Estimated by a model fitted to DFT

monoclinic ZrO2 [P21/c], Sr replacing a Zr atom next to a N atom at an interstitial site by surrogate HSE06 → binding energy (positive if they attract) (Sr_Zr(-1) + N_i(+2) → Sr_Zr–N_i(+1)) 1.79 eV
wurtzite AlN [P63mc], Mn occupying one Al site in the first coordination shell of Ca at a site normally held by Al by ML-HSE06 → energy released by the reaction Ca_Al(-1) + Mn_Al(-1) → Ca_Al–Mn_Al(-2) -0.51 eV
zinc-blende GaAs, C occupying one As site next to the Cr interstitial by estimated HSE06 → binding energy in the neutral charge state 1.54 eV
monoclinic HfO2, vacancy left by a missing Hf atom and the Cr interstitial side by side by ML-predicted HSE06 → neutral complex dissociation energy 7.94 eV